Formula; Space group; Functional; Mean electron mass [electron masses]
BaMg2V2O8; I41/acd; ML-r²SCAN; 10.5
NaBePO4 (sodium beryllium phosphate); I-4; ML-r²SCAN; 0.55
Na2TeP2O8; P21/c; ML-r2SCAN+U; 2.64
Li5Ni4MnO10; P-1; ML-r2SCAN+U; 2.8
Zr3H7O2N; P-1; ML-r2SCAN+rVV10; 1.86
C14H18Cl2P2Pd; P-1; ML-r2SCAN+rVV10; 7.5
ScPaSr2Sb4; P2/m; ML-r2SCAN+rVV10; 0.67
YNaP4O12; P21/c; ML-r²SCAN; 0.55
OsNiScO6; P1; ML-r2SCAN+U; 3.2
ZnCs2SiO4; Cmc21; ML-r²SCAN; 0.40
AgVNbCa2P2O13; P-1; ML-r²SCAN; 5.2
RhBr3 (rhodium tribromide); P2; ML-r2SCAN+rVV10; 2.10